These calculated values have been blurred a little, so none is exact

approximate HSE06 hybrid DFT run on beta-Si3N4, defect pair of substitutional Hf on the Si site and substitutional P on the Si site (remark: some electrons of Hf_Si–P_Si(-5) may be the host's own; Hf_Si–P_Si(-5) may not be converged) finished: E(5-/3-) - E_VBM = 5.24 eV
approximate HSE06 hybrid DFT run on cubic Sc2O3, defect pair of substitutional F on the O site and H at an interstitial site finished: binding energy E_b ((F_O-H_i)^{×} formed from F_O^{•} + H_i′, positive means attraction) = 0.57 eV